Estimates, from a fitted model

Columns: ML-estimated fundamental gap [eV]; ML-estimated ΔH_f [eV/atom]; ML-estimated melting point [K]; ML-estimated Debye temperature θ_D [kelvins]; ML-estimated electronic permittivity
Au5S5Br 1.51 -0.04 762 138 8
Tl2SnBr6 2.80 -0.9 702 122 4.4
Bi2GaFO4 3.07 -1.8 1296 299 4.7
BaAlScTe0.04SiO5.96 5.35 -3.5 1945 542 3.3
Li0.14Na0.86AsSe2 1.71 -0.61 688 188 7.2
LuMnS3 1.39 -1.6 1554 279 7.5
InHg4As3Br3 1.69 -0.38 666 134 7.5
CsBa2SnF7 5.30 -3.4 1047 211 2.5
Sr2P1.63Sb0.37S5 2.85 -1.3 1197 250 5.0
Zn2Sb3Nb 0.48 -0.22 1056 253 15
Ga1.65Cu0.2S2.8 2.59 -0.9 1338 312 5.5
Mg0.5Mn0.5SiN2 3.76 -1.2 1879 762 4.5
GeRuS 1.04 -0.47 1418 467 18
Ca3YSF7 5.57 -4.0 1555 440 2.7
Er2GeO5 5.50 -3.3 2144 381 3.4
SmAgSb4O12 3.13 -1.8 1534 430 3.9
Nb2AgInO7 3.05 -2.3 1508 377 5.1
Tl2S4BeGe 2.48 -0.63 1013 192 6.5
In0.01PbS0.99 0.45 -0.51 1362 187 18
Ba2AlVSnO8 3.21 -2.9 1659 383 3.4
orthorhombic AsClO (Pmmn) 4.24 -1.1 435 197 3.8
CuIn0.93Al0.07Se2 1.08 -0.54 1223 225 8.0
Ni0.25As2S0.75 0.80 -0.17 777 263 13
tetragonal K2Se2S3O16 (P-42_1m) 4.73 -1.4 547 266 2.6